Ag3PtZn4 (I4/mmm)
functional: ML-r²SCAN
mean sound speed: 1.94 km/s

YBiAl2O6 (Pmc21)
functional: ML-r²SCAN
mean sound speed: 4.51 km/s

Sr6Mg5Zn3Sb9Pd15 (I4/mmm)
functional: ML-r²SCAN
mean sound speed: 2.20 km/s

Sr4Sb6PdRh8Au (Cm)
functional: ML-r²SCAN
mean sound speed: 2.24 km/s

Cs6TaVSe8 (P-4m2)
functional: ML-r2SCAN+rVV10
mean sound speed: 1.34 km/s

BaTa2O3(PO4)2 (R-3m)
functional: ML-r²SCAN
mean sound speed: 3.58 km/s

ScNi2Sn (R-3m)
functional: ML-r²SCAN
mean sound speed: 2.96 km/s

RbLaF3 (I4/mcm)
functional: ML-r²SCAN
mean sound speed: 2.42 km/s

Ce3Hf21Zn7In5Ga21 (R3m)
functional: ML-r²SCAN
mean sound speed: 2.85 km/s

Cs4In2TeSe4 (Cmc21)
functional: ML-HSE06+D3
mean sound speed: 1.40 km/s

Rh5PSc4 (I4/mmm)
functional: ML-r²SCAN
mean sound speed: 3.19 km/s

La2Zn7Ga2Rh15 (C2/m)
functional: ML-r²SCAN
mean sound speed: 2.70 km/s

HfZr2NiAg2Al3 (Amm2)
functional: ML-r²SCAN
mean sound speed: 3.28 km/s

Zn2CoB2 (Cmmm)
functional: ML-r²SCAN
mean sound speed: 3.68 km/s

IrIn3 (Cmcm)
functional: ML-r²SCAN
mean sound speed: 2.11 km/s

CaY2Mn2FeGe6 (Pmmm)
functional: ML-r²SCAN
mean sound speed: 3.32 km/s

Sr6Ho3ScIn2Se15 (I41/amd)
functional: ML-r2SCAN+rVV10
mean sound speed: 2.43 km/s

TmSi2Te2AsRh4 (P-6m2)
functional: ML-r²SCAN
mean sound speed: 2.62 km/s

Ca2Fe3Al (R-3m)
functional: ML-r²SCAN
mean sound speed: 3.61 km/s

Ni2Bi (I4/mmm)
functional: ML-r²SCAN
mean sound speed: 1.70 km/s

Sr4TiMoO8 (C2/m)
functional: ML-r2SCAN+U
mean sound speed: 4.19 km/s

C12H30O24Sm2 (P-1)
functional: ML-r2SCAN+rVV10
mean sound speed: 2.50 km/s

Sc2YGe2 (P4/mbm)
functional: ML-r²SCAN
mean sound speed: 3.74 km/s

GaRe2Tc6TePt6 (P4/mmm)
functional: ML-r²SCAN
mean sound speed: 2.71 km/s

AlO(NO3) (Pca21)
functional: ML-r2SCAN+rVV10
mean sound speed: 2.94 km/s

Np4LuPt5 (I4/mmm)
functional: ML-r2SCAN+rVV10
mean sound speed: 1.67 km/s

CuNi15Se19 (P-3m1)
functional: ML-r2SCAN+rVV10
mean sound speed: 2.46 km/s

Ni3NbFe4 (P4/mmm)
functional: ML-r²SCAN
mean sound speed: 2.93 km/s

Tb3NbHg3S3 (Cmcm)
functional: ML-r2SCAN+rVV10
mean sound speed: 2.05 km/s

Ce7YAl11Fe49 (Im-3m)
functional: ML-r²SCAN
mean sound speed: 3.02 km/s

RbAu2F7 (C2/c)
functional: ML-r²SCAN
mean sound speed: 1.34 km/s

SrAs2O6 (C2/c)
functional: ML-r²SCAN
mean sound speed: 2.93 km/s